Learned estimates of DFT results for real and hypothetical materials (not simulated directly).

According to ML-HSE06, the (103) surface of Sr₂Ag₂NiO₂Se₂ (space group I4/mmm, No. 139) (from the bulk band edges) has an IP of 5.01 eV.